Machine-learning estimates, not calculations

DyNiSb(110) (F-43m)/Sr2B2O5(001) (P2_1/c) stack by ML-r²SCAN+rVV10 -> work of separation 1.02 J/m^2
Be(0001) on Si3N4(10−10) (β-silicon nitride structure) by ML-r²SCAN+rVV10 (remark: this method failed its lab check) -> work of separation 2.07 J/m^2
Fm-3m TaC(100) on I41/a AgTcO4(112) by ML-r²SCAN+rVV10 (remark: this method failed a lab check: work of separation) -> work of separation 1.6 J/m^2
LaScO3(100) (Pnma)/PbTiO3(100) (Pm-3m) stack by ML-r²SCAN+rVV10 -> work of separation 1.58 J/m^2
Li2CeP2(10-11) (P-3m1)/La2O2S(01-11) (P-3m1) stack by ML-r²SCAN+rVV10 -> work of separation 1.3 J/m^2
TaB2(10-12) (P6/mmm)/HoHg(110) (Pm-3m) stack by ML-r²SCAN+rVV10 -> work of separation 3.16 J/m^2
Sr(001)–HfO2(100) (polar orthorhombic hafnia type) interface by ML-r²SCAN+rVV10 (remark: this method failed a lab check: a work of adhesion's change between two substrates) -> work of separation 1.36 J/m^2
ZrTe(11-20) (P-6m2)/K(110) (Im-3m) stack by ML-r²SCAN+rVV10 -> work of separation 0.61 J/m^2